Machine-learning estimates, not calculations

4H-silicon carbide (P63mc, hexagonal), S interstitial migration, charge state +1
functional: ML-r²SCAN
migration barrier: 1.95 eV

tetragonal zirconium dioxide (P42/nmc, tetragonal), V_O-mediated Cl_O diffusion, charge state +1
functional: ML-predicted r²SCAN
migration barrier: 3.52 eV

zinc telluride (ZnTe), V_Zn-mediated As_Zn diffusion, charge state -1
functional: estimated HSE
migration barrier: 1.81 eV

gallium antimonide (GaSb), V_Ga-mediated B_Ga diffusion, charge state -1
functional: estimated r²SCAN
migration barrier: 2.05 eV

ZnO (P63mc), Fe migration by the vacancy mechanism, wurtzite, on Zn's site, paired with a vacancy of Zn, charge -2
functional: estimated r²SCAN
migration barrier: 1.27 eV

monoclinic hafnia (P21/c, monoclinic), C interstitial migration, charge state 0
functional: ML-r²SCAN
migration barrier: 2.28 eV

rhodium metal (Rh), V_Rh-mediated Ag_Rh diffusion
functional: surrogate r²SCAN
migration barrier: 1.82 eV

TiO2 (P42/mnm), F migration by the vacancy mechanism, rutile, on O's site, paired with a vacancy of O, charge +3
functional: ML-estimated r²SCAN
migration barrier: 0.83 eV

ordered zinc-blende In0.5Ga0.5As (P-4m2, tetragonal), F interstitial migration, charge state +1
functional: surrogate r²SCAN
migration barrier: 1 eV

bixbyite scandia (Ia-3, cubic), Sn interstitial migration, charge state +4
functional: ML-r²SCAN
migration barrier: 2.16 eV

zinc(II) selenide (ZnSe), Sc interstitial migration, charge state +1
functional: ML-HSE
migration barrier: 1.18 eV

Si3N4 (P63/m), La migration by the interstitial mechanism, β-phase, charge +1
functional: ML-estimated r²SCAN
migration barrier: 0.35 eV